Crystal; Space group; Method; Formation energy [eV per atom]
orthorhombic ordered Ge0.875Si0.125O2; Fmmm; ML-r²SCAN+U; -2.00
monoclinic Ta2Nb3Mo5W11; C2/m; ML-r2SCAN; -0.08
trigonal YRhGaAs3; P3m1; ML-r²SCAN+rVV10; -0.78
tetragonal Ba4MgIn3; P4/mmm; ML-r2SCAN; -0.41
tetragonal CsNa2RaCl5; P4/mmm; ML-r²SCAN+rVV10; -2.43
orthorhombic YGdO3; Cmcm; ML-r2SCAN; -3.75
orthorhombic C6H8Cl8N4Pt; Pnnm; ML-r²SCAN+rVV10; -0.34
tetragonal WCr2Tc3Ir; P4/mmm; ML-r2SCAN; 0.00
tetragonal MnRu4Al3; P4/mmm; ML-r2SCAN; -0.59
monoclinic Sr2Ga2Si; C2/m; ML-r2SCAN; -0.53
orthorhombic Be2InSbN4; Pmn21; ML-r2SCAN; -0.36
orthorhombic C2H12N6O6S2Ca; Fdd2; ML-r²SCAN+rVV10; -0.86
V12Ga3Sb; Pmmm; ML-r2SCAN; -0.23
Hf2Ga2O7; P41212; ML-r2SCAN; -2.97
triclinic Tl2ZrCl5F; P-1; ML-r²SCAN+rVV10; -2.06
monoclinic Li4EuZr2PdO9; Cc; ML-r2SCAN; -2.62
rhombohedral ordered K2.5Li2.5InBiSb2; R-3m; ML-r²SCAN+rVV10; -0.61
BaFe2Co23As2C6; R-3m; ML-r2SCAN; 0.08
tetragonal KRbNpO4; I4mm; ML-r2SCAN; -2.69
monoclinic HgBe2Se3; Cc; ML-r2SCAN; -0.68
hexagonal Er6NiGe2; P63/mmc; ML-r2SCAN; -0.59
trigonal Y2RhFe6; P-3m1; ML-r2SCAN; -0.10
cubic Ce2Er5Si3Ni21B6; Fm-3m; ML-r2SCAN; -0.59
CaO2; I4/mmm; ML-rev-vdW-DF2; -2.07
orthorhombic Nd2Pd4GaSn3; Fddd; ML-r2SCAN; -0.80
rhombohedral NaCa2NpO6; R3; ML-PBE0; -2.77
monoclinic La6IrPt2N; P21/c; ML-r2SCAN; -1.02
monoclinic LaAuIn4; C2/m; ML-r2SCAN; -0.48
tetragonal Ca4AlSn; P4/mmm; ML-r2SCAN; -0.40
orthorhombic LaIrO3; Pnma; ML-r2SCAN; -2.22
trigonal SbN2Te2; P312; ML-r²SCAN+rVV10; -0.05
orthorhombic SrLaAs2; Amm2; ML-r2SCAN; -1.45